CaSn0.75Ti0.25O3/LaGa0.75Sc0.25O3 on LaSc0.25In0.75O3(001); an ML model of a dielectric-dependent hybrid with spin–orbit coupling (remark: this method failed a lab check); conduction-band offset (LaGa0.75Sc0.25O3 minus CaSn0.75Ti0.25O3): 1.62 eV
PbTiO3/SrZrO3 on KTaO3(001); an ML model of a dielectric-dependent hybrid with spin–orbit coupling (remark: this method failed a lab check); conduction-band offset (SrZrO3 minus PbTiO3): 2.00 eV
β-Al0.25In0.5Ga1.25O3/β-Ga1.25Al0.75O3 heterojunction grown on β-Ga2O3(010); an ML model of a dielectric-dependent hybrid with spin–orbit coupling (remark: this method failed a lab check); conduction-band offset (β-Al0.75Ga1.25O3 minus β-Al0.25In0.5Ga1.25O3): 1.09 eV
β-Al0.25In0.25Ga1.5O3/β-AlGa0.75In0.25O3 heterojunction grown on β-Al1.25Ga0.75O3(001); an ML model of a dielectric-dependent hybrid with spin–orbit coupling (remark: this method failed a lab check); conduction-band offset (β-AlIn0.25Ga0.75O3 minus β-Al0.25In0.25Ga1.5O3): 0.58 eV
β-Ga1.25Al0.75O3/β-In0.5Al0.5GaO3 heterojunction grown on β-Al1.25In0.5Ga0.25O3(−201); an ML model of a dielectric-dependent hybrid with spin–orbit coupling (remark: this method failed a lab check); conduction-band offset (β-Al0.5In0.5GaO3 minus β-Al0.75Ga1.25O3): -0.39 eV
Pb0.5Ca0.5HfO3/PbSnO3 heterojunction grown on PrScO3(001); an ML model of a dielectric-dependent hybrid with spin–orbit coupling (remark: this method failed a lab check); conduction-band offset (PbSnO3 minus Ca0.5Pb0.5HfO3): -1.85 eV
LaAl0.25Y0.75O3/LaScO3 on LaInO3(001); an ML model of a dielectric-dependent hybrid with spin–orbit coupling (remark: this method failed a lab check); conduction-band offset (LaScO3 minus LaAl0.25Y0.75O3): -0.58 eV
SrTi0.25Hf0.75O3/Pb0.5Sr0.5TiO3 heterojunction grown on NdScO3(001); an ML model of a dielectric-dependent hybrid with spin–orbit coupling (remark: this method failed a lab check); conduction-band offset (Sr0.5Pb0.5TiO3 minus SrHf0.75Ti0.25O3): -1.04 eV
KSb0.25Nb0.75O3/BiLu0.5Al0.5O3 heterojunction grown on PrScO3(001); an ML model of a dielectric-dependent hybrid with spin–orbit coupling (remark: this method failed a lab check); conduction-band offset (BiAl0.5Lu0.5O3 minus KNb0.75Sb0.25O3): 0.93 eV
SrSnO3/BaZr0.75Ti0.25O3 on LSAT(001); an ML model of a dielectric-dependent hybrid with spin–orbit coupling (remark: this method failed a lab check); conduction-band offset (BaZr0.75Ti0.25O3 minus SrSnO3): 0.08 eV
BiGaO3/K0.5Na0.5NbO3 on SrTiO3(001); an ML model of a dielectric-dependent hybrid with spin–orbit coupling (remark: this method failed a lab check); conduction-band offset (K0.5Na0.5NbO3 minus BiGaO3): -0.87 eV
PbSnO3/Pb0.5Sr0.5TiO3 heterojunction grown on SrZr0.25Ti0.75O3(001); an ML model of a dielectric-dependent hybrid with spin–orbit coupling (remark: this method failed a lab check); conduction-band offset (Sr0.5Pb0.5TiO3 minus PbSnO3): -0.14 eV